Rough figures, taken from calculations and perturbed at random.

Turning to substitutional Mg on the Al site next to substitutional Zn on the Al site in 2H-AlN, the approximate DFT-r2SCAN binding energy (positive if they attract) (Mg_Al(-1) + Zn_Al(0) → Mg_Al–Zn_Al(-1)) amounts to 0.4 eV.
Entry for substitutional S on the N site next to substitutional Y on the Al site in wurtzite AlN: approximate DFT-r2SCAN binding energy (positive if they attract) (S_N(0) + Y_Al(0) → S_N–Y_Al(0)) = -0.12 eV.
For substitutional Cl on the O site next to substitutional Ga on the Zn site in wurtzite ZnO (P63mc), the approximate DFT-r2SCAN binding energy (positive if they attract) (Cl_O(+1) + Ga_Zn(+1) → Cl_O–Ga_Zn(+2)) is about -1.01 eV.
For the binding energy (positive if they attract) (La_Al(+1) + Ti_Al(+1) → La_Al–Ti_Al(+2)) for La on Al's site next to Ti on Al's site in alpha-Al2O3 (R-3c), the approximate DFT-HSE06 value is about 0.1 eV.
The approximate DFT-HSE06 functional places the binding energy (positive if they attract) (C_O(+2) + Mg_Si(0) → C_O–Mg_Si(+2)) for substitutional C on the O site next to substitutional Mg on the Si site in quartz (SiO2) (P3221) (remark: C_O–Mg_Si(+2) has rearranged away from the named sites; C_O–Mg_Si(+2) may not be converged; the host may rearrange around Mg_Si(0)) at about 8.8 eV.
The binding energy (positive if they attract) (Fermi level at the conduction band's bottom) obtained with approximate DFT-HSE06 for substitutional Y on the Hf site next to substitutional Y on the Hf site in monoclinic hafnium zirconium oxide HfZrO4 (Pc, alloy with ordered site occupancy) is about -0.17 eV.
In approximate PBE0, the binding energy (positive if they attract) (Cl_O(+1) + H_i(+1) → Cl_O–H_i(+2)) associated with substitutional Cl on the O site next to a H interstitial in monoclinic Ga2O3 is about -0.09 eV.
Here the binding energy (positive if they attract) (C_O(+4) + C_O(+4) → C_O–C_O(+8)) for substitutional C on the O site next to substitutional C on the O site in monoclinic hafnium zirconium oxide HfZrO4 (Pc, alloy with ordered site occupancy) (remark: the host may rearrange around C_O–C_O(+8); C_O–C_O(+8) may not be converged; the host may rearrange around C_O(+4); a level of C_O–C_O may be missing) is given by approximate DFT-HSE06 as about -1.1 eV.
Turning to Al on Si's site next to a vacancy of O in alpha-quartz SiO2 (P3221), the approximate DFT-HSE06 binding energy (positive if they attract) (Fermi level at the conduction band's bottom) amounts to 0.06 eV.
The binding energy (positive if they attract) (Zn_In(0) + Zr_In(+1) → Zn_In–Zr_In(+1)) obtained with approximate PBE0 for substitutional Zn on the In site next to substitutional Zr on the In site in bixbyite In2O3 (Ia-3) is 0.14 eV.
Approximate DFT-HSE06 predicts the binding energy (positive if they attract) (Y_Sn(+1) + v_O(+2) → Y_Sn–v_O(+3)) for substitutional Y on the Sn site next to an O vacancy in α-SnO (P4/nmm) (remark: Y_Sn–v_O(+3) has rearranged away from the named sites) to be about -0.3 eV.
For a system consisting of substitutional B on the Mg site next to substitutional Ti on the Mg site in B1 MgO (remark: B_Mg–Ti_Mg can rearrange into a lower defect), the approximate DFT-HSE06 binding energy (positive if they attract) (B_Mg(+1) + Ti_Mg(+2) → B_Mg–Ti_Mg(+3)) is about -0.22 eV.
The binding energy (positive if they attract) (Fermi level at the conduction band's bottom) for substitutional C on the O site next to substitutional Y on the Hf site in monoclinic HfO2 (P21/c), according to approximate DFT-HSE06, is -1.10 eV.
